compound & space group & theory & remark & result \\
\hline
LiU(PO$_4$)$_2$ & R$\bar{3}$, no. 148 & ML-r²SCAN+U & - & mean electron effective mass 11.0 m_e \\
Hf$_2$Ti$_3$Ge$_6$Pd$_5$Pt & I$\bar{4}$2m, no. 121 & ML-r2SCAN meta-GGA & - & static dielectric constant 25.2 \\
Pd5In3 on ZnO(10-10) & - & ML-r²SCAN with HSE06 band edges & this method failed a lab check & electron barrier 0.13 eV \\
zircon-type HfSiO$_4$(100) with an orthorhombic Ag$_3$PS$_4$(010) overlayer & - & ML-r²SCAN+rVV10 with HSE06 band edges & - & valence offset (film less substrate) 2.97 eV \\
amorphous Si$_{0.47}$Pb$_{0.42}$Zr$_{0.11}$O$_{1.58}$ & - & ML-r2SCAN meta-GGA & a learned potential made the glass & static dielectric constant 12.5 \\
La$_6$Al$_5$Zn$_2$Cr$_2$ & Fm$\bar{3}$m, no. 225 & ML-r2SCAN meta-GGA & - & phonon-limited resistivity at 300 K 178 μΩ cm \\
Al$_{0.0625}$Ga$_{0.9375}$P$_{0.1875}$Sb$_{0.8125}$/Hg$_{0.0625}$Cd$_{0.5625}$Mg$_{0.375}$Se heterojunction, pseudomorphic on InP(001) & - & ML-HSE06 + SOC & this method failed a lab check & electron barrier from the first layer into the second -0.58 eV \\
Rh(111) coating on rock salt-type TaN(110) & - & ML-r²SCAN+rVV10 & this method failed a lab check & work of separation 4.85 J/m² \\